Surrogate-model predictions

1. fcc Ni(100)/TiO₂(112) [I4₁/amd]: ML-r²SCAN+rVV10 (remark: this method failed a lab check: work of separation) interface separation energy 1.5 J/m²
2. cubic TaIr₃(111)/SnSe(100) [Pnma]: ML-r²SCAN+rVV10 (remark: this method failed a lab check: work of separation) interface separation energy 1.8 J/m²
3. hexagonal Ru(0001)/rhombohedral Ca₂PI(0001): ML-r²SCAN+rVV10 (remark: this method failed a lab check: work of separation) interface separation energy 0.8 J/m²
4. tetragonal Sn(110)/cubic LaCd(111): ML-r²SCAN+rVV10 interface separation energy 2.5 J/m²
5. half-Heusler NdPdBi(110)/monoclinic As₂Se₃(010): ML-r²SCAN+rVV10 interface separation energy 0.9 J/m²
6. cubic ZrN(100)/monoclinic TaON(100): ML-r²SCAN+rVV10 (remark: this method failed a lab check: work of separation) interface separation energy 2 J/m²
7. Pm-3m LiTl(111) on Immm RbO(013): ML-r²SCAN+rVV10 (remark: this method failed a lab check: work of separation) interface separation energy 0.4 J/m²
8. AlB2-type YbSi₂(112̄1)/cubic LuMg(100): ML-r²SCAN+rVV10 interface separation energy 3.1 J/m²
9. Co(0001)/ZrSi₂(001) (C49 type) interface: ML-r²SCAN+rVV10 (remark: this method has passed no lab check, and failed one on pairs that react) work of interfacial separation per unit area 3.6 J/m²
10. cubic HfW₂(111)/orthorhombic Cu₃Sn(100): ML-r²SCAN+rVV10 interface separation energy 3.8 J/m²
11. cubic TiN(100)/rhombohedral CaCN₂(112̄0): ML-r²SCAN+rVV10 (remark: this method failed a lab check: work of separation) interface separation energy 1.1 J/m²
12. cubic LaPd₃(100)/monoclinic TiS₃(001): ML-r²SCAN+rVV10 (remark: this method failed a lab check: work of separation) interface separation energy 1.8 J/m²
13. hexagonal WC(101̄1)/rutile IrO₂(110): ML-r²SCAN+rVV10 interface separation energy 3.7 J/m²
14. tetragonal Pd₄S(001)/orthorhombic ScAlN₂(110) [wurtzite (10-10)]: ML-r²SCAN+rVV10 (remark: this method failed a lab check: work of separation) interface separation energy 2.3 J/m²
15. AlB2-type YSi₂(112̄0)/trigonal TiSe₂(0001): ML-r²SCAN+rVV10 interface separation energy 0.7 J/m²
16. trigonal Sc₂C(0001)/anti-ThCr2Si2-type Gd₂BiO₂(001): ML-r²SCAN+rVV10 interface separation energy 2.8 J/m²